Approximate values: calculated results with some random noise added.

The short answer is that the approximate HSE (+7/+5) defect level above the top of the valence band for a defect pair of a carbon substitutional on oxygen and a tantalum substitutional on zirconium (C_O–Ta_Zr) in m-ZrO2 (remark: the host may rearrange around C_O–Ta_Zr(+7); C_O–Ta_Zr(+7) may not be converged) is about 1.6 eV.
Next is a defect pair of a fluorine substitutional on oxygen and an yttrium substitutional on hafnium (F_O–Y_Hf) in ordered Hf0.5Zr0.5O2 (#7, long-range-ordered alloy), where approximate HSE puts the (0/-2) defect level above the top of the valence band at 5.86 eV.
Note on a defect pair of an arsenic substitutional on silicon and an arsenic substitutional on silicon (As_Si–As_Si) in α-quartz SiO2 (remark: the host may rearrange around As_Si–As_Si(0)): (+2/0) defect level above the top of the valence band with approximate PBE0 is 3.2 eV.
The (+1/0) defect level above the top of the valence band obtained with approximate HSE for Hf on Zr's site next to Nb on Zr's site in monoclinic ZrO2 (P21/c) is about 3.81 eV.
When a defect pair of a nitrogen substitutional on sulfur and a titanium substitutional on molybdenum (N_S–Ti_Mo) in 2H-MoS2 (remark: N_S–Ti_Mo(-3) may not be converged; at or just beyond a band edge in HSE06) is treated with approximate r²SCAN, the (-2/-3) defect level above the top of the valence band is 1.28 eV.
The table lists the approximate PBE0 (+1/0) defect level above the top of the valence band for a defect pair of a calcium substitutional on aluminum and a magnesium substitutional on aluminum (Ca_Al–Mg_Al) in wurtzite AlN (#186) as about 0.46 eV.
Note that the approximate r²SCAN (0/-1) defect level above the top of the valence band for a defect pair of a carbon substitutional on silicon and a zirconium substitutional on silicon (C_Si–Zr_Si) in alpha-quartz SiO2 (#154) is 5.47 eV.
The predicted (+1/0) defect level above the top of the valence band for a defect pair of an oxygen substitutional on nitrogen and a silicon substitutional on boron (O_N–Si_B) in hexagonal BN, using approximate PBE0, is 2.99 eV.
The (+2/+1) defect level above the top of the valence band that approximate r²SCAN assigns to the fluorine interstitial (F_i) in InGaZnO4 (#10, long-range-ordered alloy) (remark: F_i(+1) can rearrange into a lower defect; F_i can rearrange into a lower defect) is about -0.23 eV.
The approximate HSE number for the (+1/0) defect level above the top of the valence band of Na on Ca's site in CaF2 (Fm-3m) is about -0.01 eV.
Evaluating the (-1/-2) defect level above the top of the valence band for a defect pair of a magnesium substitutional on zirconium and a niobium substitutional on zirconium (Mg_Zr–Nb_Zr) in monoclinic ZrO2 (#14) with approximate r²SCAN gives about 3.80 eV.
The approximate HSE result for the (+1/0) defect level above the top of the valence band of P on C's site next to Sc on Si's site in 4H-SiC (P63mc) is about 0.1 eV.
The short answer is that the approximate r²SCAN (+2/+1) defect level above the top of the valence band for a defect pair of an aluminum substitutional on zirconium and a tungsten substitutional on hafnium (Al_Zr–W_Hf) in ordered Hf0.5Zr0.5O2 (#7, long-range-ordered alloy) is 0.6 eV.
We consider Al on Sc's site next to Al on Sc's site in cubic Sc2O3 (Ia-3), for which the approximate HSE (+1/0) defect level above the top of the valence band is about 1.0 eV.
Note that the approximate HSE (-2/-3) defect level above the top of the valence band for a defect pair of a silicon substitutional on hafnium and a titanium substitutional on hafnium (Si_Hf–Ti_Hf) in HfO2 (#29) is 4.95 eV.
What does approximate HSE give for the (0/-1) defect level above the top of the valence band of Ga on Si's site next to Mg on Si's site in 4H-SiC (P63mc)? 1.50 eV.
Result for C on O's site next to Ga on Al's site in alpha-Al2O3 (R-3c), approximate HSE level, (+2/0) defect level above the top of the valence band: 2.4 eV.
If you need the (+2/+1) defect level above the top of the valence band for C on B's site next to C on B's site in BN (F-43m), approximate r²SCAN gives 2.80 eV.
